Estimates for ideal, clean interfaces

Calculations on hexagonal Co(0001) covered by tetragonal NbTe$_4$(100) with ML-estimated r2SCAN+rVV10 yield a work of separation per unit area of 1.45 J m-2.
With ML-estimated r2SCAN+rVV10, we obtain for orthorhombic GeS(100) covered by hexagonal NbN(10$\bar{1}$1) (remark: this method failed a lab check: work of separation) a work of separation per unit area of 2.31 J m-2.